Surrogate-model predictions

Task: estimate the ML-predicted r²SCAN+rVV10 result for Ta2O5(100) with a Sc(0001) overlayer (remark: this method failed a lab check: a work of adhesion's change between two substrates).
Answer: work of interfacial separation per unit area 3.16 J/m^2

Task: estimate the ML-predicted r²SCAN+rVV10 result for the tetragonal NbAs(001)/cubic Mo3Ga(110) interface.
Answer: interface separation energy 4.93 J/m^2

Q: What does ML-predicted r²SCAN+rVV10 give for the cubic HfB12(110)/cubic InSb(110) interface (remark: this method failed a lab check: work of separation)?
A: The interface separation energy is 1.62 J/m^2.

Task: estimate the ML-predicted r²SCAN+rVV10 result for I4/mcm Hf2Ge(101) on Pnma IrSi(101).
Answer: interface separation energy 3.51 J/m^2

Task: estimate the ML-predicted r²SCAN+rVV10 result for P-3m1 HfTe2(0001) on Im-3m W(100).
Answer: interface separation energy 1.8 J/m^2

Q: What does ML-predicted r²SCAN+rVV10 give for RuAl(110) on Ta2O5(111) (B-type pentoxide structure) (remark: this method failed a lab check: a work of adhesion's change between two substrates)?
A: The work of interfacial separation per unit area is 1.42 J/m^2.

Task: estimate the ML-predicted r²SCAN+rVV10 result for the orthorhombic Pt2Ge3(100)/orthorhombic AuSn4(001) interface.
Answer: interface separation energy 2 J/m^2

Task: estimate the ML-predicted r²SCAN+rVV10 result for the antiperovskite Ti3InN(110)/monoclinic HfS3(001) interface (remark: this method failed a lab check: work of separation).
Answer: interface separation energy 3.75 J/m^2

Task: estimate the ML-predicted r²SCAN+rVV10 result for the hexagonal Zr5Al3C(10-10)/orthorhombic YGe(001) interface.
Answer: interface separation energy 2.08 J/m^2

Task: estimate the ML-predicted r²SCAN+rVV10 result for the hexagonal Ru(0001)/hexagonal CdS(10-10) interface (remark: this method failed a lab check: work of separation).
Answer: interface separation energy 1.77 J/m^2

Q: What does ML-predicted r²SCAN+rVV10 give for the cubic MgAu(110)/tetragonal FePd(001) interface?
A: The interface separation energy is 2.96 J/m^2.

Q: What does ML-predicted r²SCAN+rVV10 give for the orthorhombic ScGe(010)/tetragonal SrMoO4(001) interface (remark: this method failed a lab check: work of separation)?
A: The interface separation energy is 1.41 J/m^2.

Task: estimate the ML-predicted r²SCAN+rVV10 result for the α-SeO2(100)/orthorhombic AlGaN2(100) [wurtzite (11-20)] interface.
Answer: interface separation energy 0.91 J/m^2

Task: estimate the ML-predicted r²SCAN+rVV10 result for Pd2Si(11−21) with a Cd(0001) overlayer (remark: this method has passed no lab check, and failed one on pairs that react).
Answer: work of interfacial separation per unit area 1.78 J/m^2

Q: What does ML-predicted r²SCAN+rVV10 give for the cubic PdCu3(110)/hexagonal Re(10-11) interface?
A: The interface separation energy is 4.19 J/m^2.

Task: estimate the ML-predicted r²SCAN+rVV10 result for the rhombohedral InSe(0001)/delafossite CuCrO2(1-102) interface.
Answer: interface separation energy 0.41 J/m^2

Task: estimate the ML-predicted r²SCAN+rVV10 result for the hexagonal Nb3S4(11-20)/Heusler Co2FeSi(111) interface.
Answer: interface separation energy 2.2 J/m^2

Q: What does ML-predicted r²SCAN+rVV10 give for Ti2N(111) with a Hf(0001) overlayer (remark: this method has passed no lab check, and failed one on pairs that react)?
A: The work of interfacial separation per unit area is 3.63 J/m^2.

Q: What does ML-predicted r²SCAN+rVV10 give for the cubic SrTl(100)/tetragonal CoSn2(101) interface?
A: The interface separation energy is 1.58 J/m^2.

Q: What does ML-predicted r²SCAN+rVV10 give for the rhombohedral Ni3Se2(01-12)/pyrite-type PdAs2(100) interface?
A: The interface separation energy is 1.46 J/m^2.

Task: estimate the ML-predicted r²SCAN+rVV10 result for the fcc Cu(100)/monoclinic HfS3(001) interface (remark: this method failed a lab check: work of separation).
Answer: interface separation energy 1.2 J/m^2

Task: estimate the ML-predicted r²SCAN+rVV10 result for the cubic PbSe(110)/tetragonal Ba3In2O6(001) interface.
Answer: interface separation energy 0.53 J/m^2

Task: estimate the ML-predicted r²SCAN+rVV10 result for the orthorhombic Pd7Se4(010)/orthorhombic LaRh(010) interface.
Answer: interface separation energy 2.62 J/m^2

Task: estimate the ML-predicted r²SCAN+rVV10 result for the orthorhombic Cu3Ge(001)/rhombohedral B13C2(01-12) interface.
Answer: interface separation energy 2.94 J/m^2

Task: estimate the ML-predicted r²SCAN+rVV10 result for the tetragonal CuAlS2(110)/zinc-blende ZnTe(110) interface.
Answer: interface separation energy 0.26 J/m^2

Task: estimate the ML-predicted r²SCAN+rVV10 result for P63/mmc Ti2AlN(0001) on P63/mmc NiAs(10-10).
Answer: interface separation energy 3.72 J/m^2

Q: What does ML-predicted r²SCAN+rVV10 give for the tetragonal BaNb7O9(001)/orthorhombic SrSi6N8(100) interface (remark: this method failed a lab check: work of separation)?
A: The interface separation energy is 1.07 J/m^2.

Task: estimate the ML-predicted r²SCAN+rVV10 result for the tetragonal Hf2Ge(101)/antifluorite Na2Te(110) interface (remark: this method failed a lab check: work of separation).
Answer: interface separation energy 0.78 J/m^2

Q: What does ML-predicted r²SCAN+rVV10 give for P63/mmc Ru(10-11) on I4/mmm TiAl3(001)?
A: The interface separation energy is 5.13 J/m^2.

Q: What does ML-predicted r²SCAN+rVV10 give for Fm-3m Rh(111) on P-421m AgYTe2(100) (remark: this method failed a lab check: work of separation)?
A: The interface separation energy is 2.07 J/m^2.

Q: What does ML-predicted r²SCAN+rVV10 give for the orthorhombic V3B4(001)/cubic LaSe(100) interface?
A: The interface separation energy is 2.08 J/m^2.

Q: What does ML-predicted r²SCAN+rVV10 give for F-43m TiPtGe(100) on P4/nmm PbBrF(001)?
A: The interface separation energy is 0.96 J/m^2.